Approximate values: calculated results with some random noise added.

Note that the approximate dielectric-dependent hybrid+SOC ΔE<sub>v</sub> (first layer relative to the second layer) for K0.5Ag0.5TaO3/Ca0.5Pb0.5SnO3 on Ca0.5Pb0.5SnO3(001) is -0.51 eV.
The short answer is that the approximate dielectric-dependent hybrid+SOC ΔE<sub>v</sub> (first layer relative to the second layer) for β-Al0.75In0.25GaO3/β-Ga2O3 on β-Al0.75Ga1.25O3(010) (remark: this method failed a lab check: barrier for holes) is about -0.14 eV.
For a system consisting of In0.1875Al0.8125P/GaAs0.5P0.5 on AlP(001), the approximate HSE06+SOC ΔE<sub>v</sub> (first layer relative to the second layer) is about -0.9 eV.
Our approximate HSE06+SOC estimate of the ΔE<sub>v</sub> (first layer relative to the second layer) for InP/In0.875Al0.125As0.1875P0.8125 on In0.25Ga0.75As(110) is about 0.26 eV.
The table lists the approximate HSE06+SOC ΔE<sub>v</sub> (first layer relative to the second layer) for GaP/Al0.375Ga0.625As0.0625P0.9375 on GaP(110) as about 0.25 eV.
